Surrogate-model predictions (not simulated directly):

Crystal	Symmetry	Method	Imaginary dielectric function ε$_{2}$ (interband only) at 5 eV
BaCr$_{2}$Ga$_{7}$Pd$_{28}$	P4/m	ML-r2SCAN	5.83